ML estimates

compound	method	remark	work of interfacial separation [J/m^2]
NaCl(100) with a CuBSe$_2$(101) overlayer	ML-r2SCAN+rVV10	this method failed a lab check	0.34
Ni$_3$Sn$_4$(100) with a RbTbS$_2$(0001) overlayer	ML-r2SCAN+rVV10	this method failed a lab check	0.47
I-42m Cu2WS4(001) on Pm-3m TiRe(100)	ML-r2SCAN+rVV10	this method failed a lab check	2.82
ZnCl$_2$(110) with a Cs$_2$O(10$\bar{1}$4) overlayer	ML-r2SCAN+rVV10	this method failed a lab check	0.82
Be$_2$C(111) with a CaNb$_2$O$_4$(100) overlayer	ML-r2SCAN+rVV10	this method failed a lab check	0.91
P4/nmm PrOCl(001) on I4/mmm La2O2Te(101), fit 2	ML-r2SCAN+rVV10	this method failed a lab check	0.33
SiSe$_2$(100) with a NdNbO$_4$(010) overlayer	ML-r2SCAN+rVV10	this method failed a lab check	0.31
P63/mmc Cr2AlC(10-10) on I4/mmm Ba2PbO4(110), fit 3	ML-r2SCAN+rVV10	this method failed a lab check	1.82
BeO$_2$H$_2$(101) with a V$_2$AlC(0001) overlayer	ML-r2SCAN+rVV10	this method failed a lab check	1.54
ZnWO$_4$(010) with an InSe(0001) (P6$_3$/mmc) overlayer	ML-r2SCAN+rVV10	this method failed a lab check	0.32
CaF$_2$(111) with a BaZrO$_3$(100) overlayer	ML-r2SCAN+rVV10	this method failed a lab check	0.81
Cr(111) with a Cs$_2$O(0001) overlayer	ML-r2SCAN+rVV10	this method failed a lab check	0.57
Ni(100) with a Cr$_3$C$_2$(101) overlayer	ML-r2SCAN+rVV10	this method failed a lab check	4.84
hexagonal CdSe(10$\bar{1}$0) with a SrHg(100) overlayer, coincidence cell 2	ML-r2SCAN+rVV10	this method failed a lab check	1.25
rhombohedral InSe(0001) with a bcc W(100) overlayer	ML-r2SCAN+rVV10	this method failed a lab check	2.21
monoclinic HfZrO$_4$(10$\bar{2}$) [ferroelectric hafnia (210)] with a CaGeN$_2$(110) overlayer	ML-r2SCAN+rVV10	this method failed a lab check	2.06
RuO$_2$(100) with a BiFeO$_3$(11$\bar{2}$0) overlayer, coincidence cell 4	ML-r2SCAN+rVV10	this method failed a lab check	2.46
RbH(110) with a VH$_2$(110) overlayer	ML-r2SCAN+rVV10	this method failed a lab check	1.10
ZnTe(110) with a MoN(11$\bar{2}$0) overlayer	ML-r2SCAN+rVV10	this method failed a lab check	1.28
InAs(100) with a TaNi$_2$(001) overlayer	ML-r2SCAN+rVV10	this method failed a lab check	3.01
Pm-3m YZn(110) on P21/m Nb2Se3(10-1)	ML-r2SCAN+rVV10	this method failed a lab check	1.64
Nb$_3$S$_4$(10$\bar{1}$0) with a Sn(110) overlayer	ML-r2SCAN+rVV10	this method failed a lab check	1.29
P42/mnm MoO2(100) on F-43m AlAs(110)	ML-r2SCAN+rVV10	this method failed a lab check	1.05
Nb$_3$Sn(111) with a Bi$_3$Se$_4$(0001) overlayer	ML-r2SCAN+rVV10	this method failed a lab check	2.93